Estimates, from a fitted model

# ML-estimated forbidden gap [eV]; ML-estimated melting point [K]; ML-estimated bulk modulus B [gigapascals]; ML-estimated energy of formation [eV per atom]; ML-estimated room-temperature thermal conductivity [W/(m K)]
La2V0.2P0.8CoO6 = 2.00 1820 140 -3.1 2.46
MgZn0.3Cd1.7HgSe4 = 1.63 1253 51 -0.77 0.97
Ba3NiPbO6 = 1.44 1636 100 -2.2 1.15
Ta11(CrO6)5 = 0.86 2029 170 -2.8 2.77
Co2NCl = 1.94 1129 70 -0.34 11.4
Ba3Bi0.85Sb0.15ScSe6 = 1.39 1484 44 -1.8 0.497
SnGa2SiS6 = 2.45 1082 31 -0.78 1.11
Ba0.92Zn0.08O = 4.08 1866 77 -2.8 1.10
Sr3GeI2O4 = 4.30 1587 48 -2.6 1.48
KYO2 = 6.05 2234 80 -3.1 6.6
KRb2BiCl6 = 3.28 852 16 -1.7 0.51
Fe(NCO)2 (space group C2/m, No. 12) = 3.44 807 45 -0.56 3.92
SmTlS2 = 2.03 1553 46 -1.7 1.20
SrMgSnS4 = 2.64 1339 40 -1.4 1.19
TlAs2.4P0.6PbS6 = 1.98 768 24 -0.32 0.56
Ca3Si0.87Ge0.13O = 0.83 1818 67 -1.7 1.50
CuC2S4 = 1.70 563 16 0.09 2.38
Li3La2Ti3GaO12 = 3.89 1614 130 -3.1 1.73
Cs2IrBr6 = 1.41 783 12 -1.2 0.58
Ca0.8Cd0.2HBr = 4.49 879 25 -1.4 1.32
Be0.03Hg0.97Te = 0.16 885 43 -0.16 1.29
SrBiO2F = 3.44 1396 57 -2.5 1.55
RbLu2Ag3Te5 = 1.25 1233 36 -0.9 0.62
PH4Br = 5.27 341 13 -0.27 1.94